Read every value below as a machine-learned estimate of what the stated method would give, not as a calculation or measurement. Some random noise has been added.

When C on the Si sublattice at the junction of titanium trialuminide and silicon(100) (remark: an idealized interface) is treated with ML-predicted r²SCAN, the best-site segregation energy is about -0.2 eV.
Property: complex binding energy (neutral defects, energy released on pairing); system: a complex of a substitutional La impurity at the Al site and a substitutional Te impurity at the O site in θ-Al2O3 (#12); ML-predicted HSE06 value: -0.31 eV.
ML-predicted r²SCAN puts the segregation energy per atom (most stable interface position minus a position inside the semiconductor) for the N_i defect placed at the titanium nitride (rock salt)-on-germanium(110) interface (remark: an idealized interface) at -3.0 eV.
The ML-predicted r2SCAN+rVV10 value of the work of adhesion (energy per area to part the interface into relaxed surfaces, leaving the impurity where the energy is lower) for rhodium(001)/PdCoO2(01-12) (delafossite type) with 7.0 O atoms per square nanometre between film and substrate (remark: this method has passed no lab check, and failed one on pairs that react) is about 2.19 J/m2.
Using ML-predicted r²SCAN, we find that the interface segregation energy (referenced to the dopant inside the semiconductor, negative if the best interface site attracts it) for the Be_Ge substitutional defect at the interface of tantalum disilicide on germanium(111) (remark: an idealized interface) is about -0.8 eV.
Here the binding energy E_b (> 0 is attractive) for neutral defects for the S(N)–Nb(B) pair in h-boron nitride (P63/mmc) is given by ML-predicted HSE06 as 2.11 eV.
Based on ML-predicted r²SCAN, the segregation energy (final minus initial energy as the dopant leaves the semiconductor interior for the best interface site) for an interface between tantalum carbide and silicon(110) containing one Sn atom in place of a host Si atom (remark: an idealized interface) is estimated at -0.8 eV.
The table lists the ML-predicted r²SCAN interfacial segregation energy for the Mn interstitial at the interface between titanium disilicide and SiGe(110) (remark: an idealized interface) as about -2.1 eV.
In ML-predicted r²SCAN, the dopant segregation energy (positive if the dopant prefers the semiconductor interior to every interface site) associated with substitutional Zn at the boundary between silicon(111) and a film of NbNi3 (remark: an idealized interface) is -1.5 eV.
In the ML-predicted r2SCAN+rVV10 description of a film of gold(111) on molybdenum monocarbide (10-10) (tungsten carbide type) with 6.7 atoms of C per square nanometre at the interface (remark: this method has passed no lab check, and failed one on pairs that react), the work of adhesion (energy per area to part the interface into relaxed surfaces, leaving the impurity where the energy is lower) is about 1.3 J/m2.
